These calculated values have been blurred a little, so none is exact

1. HfZrO4 (space group Pc), Mg_Hf-N_O complex, an ordered alloy: approximate HSE06 (remark: the host may rearrange around Mg_Hf–N_O(0)) 0/-1 charge-state transition energy above the VBM 2.43 eV
2. bixbyite Y2O3, Si_Y substitution beside Ge replacing an Y atom: approximate HSE06 binding energy (positive if they attract) (Ge_Y(-1) + Si_Y(+1) → Ge_Y–Si_Y(0)) 0.94 eV
3. 2H-AlN, B on Al's site next to S on N's site: approximate HSE06 pair binding energy (B_Al(0) + S_N(0) + e⁻ → B_Al–S_N(-1)) 1.51 eV
4. wurtzite GaN (space group P63mc), C on Ga's site next to Mg on Ga's site: approximate HSE06 binding energy (positive if they attract) (C_Ga(+2) + Mg_Ga(-1) → C_Ga–Mg_Ga(+1)) 1.25 eV
5. monoclinic HfO2 (space group P21/c), complex of Nb replacing a Hf atom and Si replacing a Hf atom: approximate HSE06 binding energy of the pair in charge state -2 -0.01 eV
6. monoclinic ZrO2, one Cl atom in place of a host O atom next to N at a site normally held by O: approximate HSE06 (remark: the host may rearrange around Cl_O–N_O(+2)) thermodynamic +3/+2 level above the valence band 1.66 eV
7. Si, vacancy-mediated N_Si (V_Si partner) with charge 0, diamond-cubic, unpaired electrons: 1: approximate r2SCAN (remark: The program warned of excitonic_instability at the lowest form or on the highest hop, so an electronic state may not be the lowest) rate-limiting migration barrier (in all three dimensions) 3.13 eV
8. beta-Ga2O3 (space group C2/m), Si_Ga-V_Ga pair: approximate HSE06 (remark: the host may rearrange around Si_Ga–v_Ga(+1); Si_Ga–v_Ga can rearrange into a lower defect) position of the +1/-2 level above the VBM 1.39 eV
9. α-quartz SiO2 (space group P3221), carbon in place of one oxygen atom: approximate HSE06 -1/-2 level relative to the VBM 5.71 eV
10. 4H-SiC, P on C's site next to P on Si's site: approximate HSE06 binding energy (Fermi level at the conduction band's bottom) 0.75 eV
11. α-Al2O3 (space group R-3c), C at an Al site: approximate HSE06 (+2/+1) level measured from the valence band maximum 0.68 eV
12. MgO, 0 state of the interstitial Pd atom, rock-salt: approximate r2SCAN activation energy for migration (in all three dimensions) 0.57 eV
13. β-Si3N4, vacant nitrogen site next to a hydrogen interstitial: approximate HSE06 (remark: v_N–H_i(-4) may not be converged; at or just beyond a band edge in HSE06) thermodynamic charge transition level (-3/-4) from the valence band 5.89 eV
14. diamond-cubic Ge, vacancy on the germanium site beside a S_Ge substitution: approximate HSE06 ε(0/-1) − E_V 0.71 eV
15. cubic diamond (C), B on C's site next to B on C's site: approximate HSE06 binding energy (positive if they attract) (B_C(-1) + B_C(-1) → B_C–B_C(-2)) -2.58 eV
16. cuprite Cu2O, nearest-neighbour configuration of Na occupying one Cu site and substitutional Cl on the O site: approximate HSE06 binding energy (positive if they attract) (Cl_O(+1) + Na_Cu(0) → Cl_O–Na_Cu(+1)) 0.34 eV
17. zinc-blende SiGe (space group F-43m), complex of tin on the germanium site and a V_Si vacancy, an ordered alloy: approximate HSE06 ε(+1/0) above the valence band maximum 0.36 eV